Estimated by a model fitted to DFT

Task: estimate the ML-predicted r2SCAN+rVV10 result for P-3m1 La2O2S(0001) on R-3m Sr2NBr(0001).
Answer: separation work 0.3 J m⁻²

Q: What does ML-predicted r2SCAN+rVV10 give for I4/mmm Pt2Si(100) on P6/mmm SrAg5(0001)?
A: The separation work is 2.6 J m⁻².

Task: estimate the ML-predicted r2SCAN+rVV10 result for a LiZn (110) (Fd-3m)/Ba<sub>2</sub>ZnN<sub>2</sub> (001) (I4/mmm) stack (remark: this method failed a lab check: work of separation).
Answer: separation work 0.9 J m⁻²

Q: What does ML-predicted r2SCAN+rVV10 give for a K<sub>2</sub>Pt (110) (Fm-3m)/zinc tin antimonide (110) (I-42d) stack?
A: The separation work is 1 J m⁻².